Estimates, from a fitted model

# ML-estimated highest optical phonon frequency [THz]; ML-estimated atomic volume [Å³]; ML-estimated linear thermal expansion coefficient [10⁻⁶/K]
BiSeCl is 6.8 27 20.4
TaLa6SbO13 is 23 15.8 10.1
HfSiS4 is 17 22 8.9
HgCs4S2 is 6.5 41 33.6
Al5Dy3O12 is 26 10.8 7.2
Ce0.83La0.17AgSb2 is 4.9 26 15.6
Al0.67Ga0.33N is 23 10.8 3.9
CaIr0.48Rh0.52O3 is 20 11.3 9.8